None of the values below was calculated or measured; each is a machine-learned estimate of what the named method would yield. Some random noise has been added.

For interstitial Nb sitting between the a-Sn0.6Zn0.4O1.6 film and the Si(001) surface (remark: an idealized interface; a learned potential made the glass), the surrogate DFT (r2SCAN) dopant segregation energy (positive if the dopant prefers the semiconductor interior to every interface site) is about -1.28 eV.
At the surrogate DFT (r2SCAN) level, the segregation energy (minimum dopant energy over interface sites minus its energy within the semiconductor) for a single Sn atom replacing Si at the TiSb (relaxed from COD 1531830)/SiGe(001) interface (remark: an idealized interface) is -0.5 eV.
Based on surrogate DFT (r2SCAN), the segregation energy (final minus initial energy as the dopant leaves the semiconductor interior for the best interface site) for a single Nb interstitial at the Si(110) face beneath a layer of Nb3Ga2 (remark: an idealized interface) is estimated at -3.0 eV.
Density functional theory with surrogate DFT (r2SCAN) puts the energy of segregation (dopant at the optimal interface site minus dopant in the semiconductor) for Ga on a host lattice site at an interface site in the CoAl/Si(001) stack (remark: an idealized interface) at -0.6 eV.
Surrogate DFT (r2SCAN) | the Sc_i defect where Cd meets Si(110) (remark: an idealized interface) | interfacial segregation energy (energy at the preferred interface site, taking the semiconductor interior as zero) | -1.88 eV
If surrogate DFT (r2SCAN) is used for an extra C atom between lattice sites at the plane of contact between TaN and Ge(111) (remark: an idealized interface), the resulting best-site segregation energy is -1.8 eV.
Density functional theory with surrogate DFT (r2SCAN) puts the interface segregation energy (referenced to the dopant inside the semiconductor, negative if the best interface site attracts it) for Si substituting for Ge at the Ni3Si/Ge(110) interface (remark: an idealized interface) at -0.3 eV.
The surrogate DFT (r2SCAN) data give the segregation energy (energy change on moving the dopant from inside the semiconductor to its most stable interface site) for an interstitial vanadium atom at the SiGe(001) face beneath a layer of a-Al0.9Mg0.1O1.45 (remark: an idealized interface; a learned potential made the glass) as about -2.04 eV.
Property: energy of segregation (dopant at the optimal interface site minus dopant in the semiconductor); system: the Ta_i defect located at the Si(110)/BaGe6 boundary (remark: an idealized interface); surrogate DFT (r2SCAN) value: -0.9 eV.
We report the surrogate DFT (r2SCAN) dopant segregation energy (best interface site relative to the semiconductor interior, negative if the interface is preferred) for an interface between HfIr3 and SiGe(110) containing an extra Au atom between lattice sites (remark: an idealized interface) as about -2.0 eV.
Evaluating the dopant segregation energy (positive if the dopant prefers the semiconductor interior to every interface site) for Zn substituting for Ge at the interface between Re (hcp) and Ge(110) (remark: an idealized interface) with surrogate DFT (r2SCAN) gives -1.3 eV.
Question: For Hf at an interstitial site sitting between the a-Al0.6Si0.4O1.7 film and the Si(001) surface (remark: an idealized interface; a learned potential made the glass), what is the segregation energy (minimum dopant energy over interface sites minus its energy within the semiconductor) in surrogate DFT (r2SCAN)? Answer: 0.2 eV.
Method: surrogate DFT (r2SCAN); property: segregation energy (energy change on moving the dopant from inside the semiconductor to its most stable interface site); structure: interstitial Fe at the interface of Sn on Ge(111) (remark: an idealized interface); value: about -2.6 eV.
For the Co interstitial where Ti2Cu3 (relaxed from COD 1525232) meets Si(110) (remark: an idealized interface), we find the surrogate DFT (r2SCAN) segregation energy (energy change on moving the dopant from inside the semiconductor to its most stable interface site) to be about -2.63 eV.
The entry for a single Na interstitial at the interface of YGa6 (relaxed from COD 1523759) on Si(001) (remark: an idealized interface) records the surrogate DFT (r2SCAN) bulk-to-interface segregation energy as -1.5 eV.
Surrogate DFT (r2SCAN) interfacial segregation energy for one Cr atom in an interstitial position sitting between the Pt3In (relaxed from COD 9009698) film and the Si(110) surface (remark: an idealized interface): -1.8 eV.
For the W_i defect at the interface between a-Al0.6Si0.4O1.7 and Si(001) (remark: an idealized interface; a learned potential made the glass), surrogate DFT (r2SCAN) gives the interfacial segregation energy (energy at the preferred interface site, taking the semiconductor interior as zero) as about -0.2 eV.
Turning to the Mg-on-Ge substitution at an interface site in the Al/Ge(001) stack (remark: an idealized interface), the surrogate DFT (r2SCAN) minimum segregation energy (interface minus semiconductor interior, at the most favourable site) amounts to -0.85 eV.
